A fitted model's guesses for known or invented materials (not first-principles results)

Within ML-r²SCAN, Y2RuO5 (P42/m) is found to have a static relative permittivity of 18.4.
Within ML-r²SCAN, LaTl(AsO4)2 (I-4m2) is found to have a m_h* of 2.91 mₑ.
Within ML-HSE, CsNa2BO3 (Pmmn) is found to have an optical dielectric constant of 2.57.
Within ML-r2SCAN+rVV10 with HSE06 band edges, an aluminum(110) [Fm-3m] contact to zinc orthostannate (001) [Imma] [spinel (100)], coincidence cell 2 (remark: this method failed a lab check) is found to have an n-type Schottky barrier of -0.13 eV.
Within ML-r2SCAN+rVV10, C16H12ZnO5 (P2/c) is found to have a m_h* of 5.8 mₑ.
Within ML-r2SCAN+rVV10 with HSE06 band edges, the Pt3Sn(111)/single-layer gallium selenide contact (remark: this method failed a lab check) is found to have an n-type Schottky barrier of 1.11 eV.
Within ML-r2SCAN+U+rVV10, BaCo2O2 (Pmm2) is found to have a modulus of rigidity of 28.4 GPa.
Within ML-r²SCAN, H23C19SN7O7 (P-1) is found to have a static relative permittivity of 4.42.
MgTiGe3O9 (1-11) (P-1) was studied in ML-r²SCAN, where its surface formation energy equals 1.17 J/m².
Within ML-HSE06+D3, Cd7ZnNHTe8 (P1) is found to have a predicted bandgap of 1.38 eV.
Within ML-r2SCAN+rVV10, Mg2GaAl9Sb12 (Pm) is found to have a predicted bandgap of 0.48 eV.
Within ML-r2SCAN+rVV10 with HSE06 band edges, the interface between molybdenum(110) and magnesium oxide (110) is found to have an n-type Schottky barrier of 2.58 eV.
Hf25Te57Se18 glass was studied in ML-r2SCAN with HSE06's shift (remark: a learned potential made the glass; this method failed a lab check), where its predicted E_Tauc equals 1.18 eV.
Within ML-HSE, Pb3GeTe4 (100) (P4/mmm) (from the bulk band edges) is found to have an IP of 4.39 eV.
Within ML-r2SCAN+U, RbKMnV2O7 (P42/mnm) is found to have an electron effective mass m* of 12.3 mₑ.
Within ML-r2SCAN with HSE06's shift, 32.3La2O3·46.2HfO2·21.5Al2O3 glass (remark: a learned potential made the glass; this method failed a lab check) is found to have a predicted E_Tauc of 5.60 eV.